## pyrochlore lanthanum zirconate, cobalt dopant on a zirconium site (Co_{Zr})
ML-r2SCAN with HSE06 band edges results
remark: further charges may be stable
trap level E_t − E_v (0/-): 2.00 eV

## MoSeS (P-3m1), N on Se's site
ML-r2SCAN+rVV10 with HSE06 band edges results
remark: further charges may be stable
trap level E_t − E_v (0/-): 0.21 eV

## GeSi7 (P-43m, #215), palladium dopant on a germanium site (Pd_{Ge})
ML-DD-RSH-CAM results
remark: further charges may be stable
trap level E_t − E_v (0/-): 0.71 eV

## CuTbOS (P4/nmm, #129), vacancy on the terbium sublattice (V_{Tb})
ML-HSE06 hybrid DFT results
remark: further charges may be stable; 4f levels left out
trap level E_t − E_v (0/-): 0.13 eV

## Al2Te3 (Cc), Te on Al's site
ML-HSE06 hybrid DFT results
remark: further charges may be stable
trap level E_t − E_v (0/-): 0.63 eV

## Zr4Mg3CaF24 (Aem2, #39), native fluorine interstitial (F_{i})
ML-HSE06 hybrid DFT results
remark: further charges may be stable
trap level E_t − E_v (0/-): 2.23 eV

## Mg2SiO4 (Fddd), Al on Si's site
ML-HSE06 hybrid DFT results
remark: further charges may be stable
trap level E_t − E_v (0/-): 1.12 eV

## MgHf2S5 (Cmcm), Mg on Hf's site
ML-r2SCAN with HSE06 band edges results
remark: further charges may be stable
trap level E_t − E_v (0/-): 0.48 eV